Task: estimate the ML-r2SCAN + SOC result for Ti2Y6Rb3K3S16 [P-3m1, #164].
Answer: coefficient α of the SOC-induced valence-band spin splitting 0.0000 eV Å

Q: What does ML-r2SCAN + SOC give for C34H22N6O14Zn4 [P-1, #2]?
A: The coefficient α of the SOC-induced valence-band spin splitting is 0.0000 eV Å.

Q: What does ML-r2SCAN + SOC give for K2Rb4Ba3Cd3As6 [P-1]?
A: The coefficient α of the SOC-induced valence-band spin splitting is 0.0000 eV Å.

Task: estimate the ML-r2SCAN + SOC result for Cd2Tl4TiAc4S12 [Pnma, #62].
Answer: coefficient α of the SOC-induced valence-band spin splitting 0.0000 eV Å

Q: What does ML-r2SCAN + SOC give for In5Sc9O21 [Cm, #8]?
A: The coefficient α of the SOC-induced valence-band spin splitting is 0.0673 eV Å.

Task: estimate the ML-r2SCAN + SOC result for AgYMgSe3 [Cmcm, #63].
Answer: coefficient α of the SOC-induced valence-band spin splitting 0.0000 eV Å

Task: estimate the ML-r2SCAN + SOC result for BeCd3O4 [Pnma, #62].
Answer: coefficient α of the SOC-induced valence-band spin splitting 0.0000 eV Å

Task: estimate the ML-r2SCAN + SOC result for PbVLaBaF12 [Pnma, #62].
Answer: coefficient α of the SOC-induced valence-band spin splitting 0.0000 eV Å

Task: estimate the ML-r2SCAN + SOC result for C17H13FN4O2Te [P-1].
Answer: coefficient α of the SOC-induced valence-band spin splitting 0.0000 eV Å

Q: What does ML-r2SCAN + SOC give for SrMg2ZrSi2S9 [Pccm]?
A: The coefficient α of the SOC-induced valence-band spin splitting is 0.0000 eV Å.

Q: What does ML-r2SCAN + SOC give for WSr2CaN4 [Pbca, #61]?
A: The coefficient α of the SOC-induced valence-band spin splitting is 0.0000 eV Å.

Task: estimate the ML-r2SCAN + SOC result for Rb3Fe2F9 [P63/mmc].
Answer: coefficient α of the SOC-induced valence-band spin splitting 0.0000 eV Å

Q: What does ML-r2SCAN + SOC give for K3BiF8 [C2/c]?
A: The coefficient α of the SOC-induced valence-band spin splitting is 0.0000 eV Å.

Task: estimate the ML-r2SCAN + SOC result for ThRb2S3 [C2/m, #12].
Answer: coefficient α of the SOC-induced valence-band spin splitting 0.0000 eV Å

Q: What does ML-r2SCAN + SOC give for USe2Br2 [P-1]?
A: The coefficient α of the SOC-induced valence-band spin splitting is 0.0000 eV Å.

Task: estimate the ML-r2SCAN + SOC result for Ba8Sr4CaZn2S15 [P-1].
Answer: coefficient α of the SOC-induced valence-band spin splitting 0.0000 eV Å